Machine-learning estimates (not first-principles results):

* BL Zr$_2$AsTi$_2$: ML-r²SCAN+rVV10 (remark: this method failed a lab check) ideal work of separation 0.399 J/m2
* a-Al$_2$O$_3$ with a largely disordered Hf$_3$La metal gate, with 4.5 O/nm² at the interface: ML-r²SCAN (remark: a learned potential made the glass) unrelaxed work of separation 3.25 J/m2